Task: estimate the ML-r2SCAN with HSE06 band edges result for Pd2B on Si(001), with segregated Ba (remark: this method failed a lab check).
Answer: electron injection barrier 0.4 eV

Task: estimate the ML-r2SCAN with HSE06 band edges result for ScIr on 6H-SiC(0001) (remark: this method failed a lab check).
Answer: electron injection barrier 1.1 eV